Estimates for ideal, clean interfaces

## Fd-3m ZnAl2O4(110) on Cmc21 Sr2Nb2O7(010)
ML-estimated r2SCAN+rVV10 results
W_sep: 1.19 J/m^2

## cubic Co₂FeAl(100) grown on tetragonal KGa₃(112)
ML-estimated r2SCAN+rVV10 results
remark: this method failed a lab check: work of separation
W_sep: 2.91 J/m^2

## P-3m1 Ba3MgNb2O9(11-20) on F-43m LiAlGe(110)
ML-estimated r2SCAN+rVV10 results
W_sep: 1.2 J/m^2

## Pnma Pt3Ge2(100) on Pm-3m YMg(110)
ML-estimated r2SCAN+rVV10 results
W_sep: 3.59 J/m^2

## tetragonal InGaP₂(100) [zincblende (110)] grown on orthorhombic BaB₂Se₆(001)
ML-estimated r2SCAN+rVV10 results
W_sep: 0.29 J/m^2

## P6/mmm SrPd5(11-21) on Fm-3m Cu(110)
ML-estimated r2SCAN+rVV10 results
W_sep: 3.11 J/m^2

## Pd(111) bonded to NaCl(110)
ML-estimated r2SCAN+rVV10 results
remark: this method failed a lab check: a work of adhesion's change between two substrates
W_sep: 0.73 J/m^2

## Fe(110) bonded to SrMoO₄(112)
ML-estimated r2SCAN+rVV10 results
remark: this method failed a lab check: a work of adhesion's change between two substrates
W_sep: 1.2 J/m^2

## R-3m PtTe(0001) on Cmcm YSi(001)
ML-estimated r2SCAN+rVV10 results
W_sep: 1.13 J/m^2

## Pnnm FeSe2(101) on P4/nmm AgLaOS(102)
ML-estimated r2SCAN+rVV10 results
W_sep: 0.82 J/m^2

## cubic LaPb₃(100) grown on trigonal Sc₂C(101̄0)
ML-estimated r2SCAN+rVV10 results
W_sep: 1.74 J/m^2

## cubic LaMg(111) grown on cubic BaMoO₃(100)
ML-estimated r2SCAN+rVV10 results
W_sep: 2.98 J/m^2